AuLa3S13Sb5 (P-31m) by ML-r2SCAN -> zero point energy 29.4 meV/atom